# Properties predicted by machine learning

Task: estimate the ML-r2SCAN+rVV10 result for C10H18Al2N2O12 (C2) (remark: without LO-TO splitting).
Answer: highest optical phonon frequency at Γ 3452 cm^-1

Task: estimate the ML-r2SCANh result for LuAsO3 (Pnma) (remark: without LO-TO splitting).
Answer: highest optical phonon frequency at Γ 720 cm^-1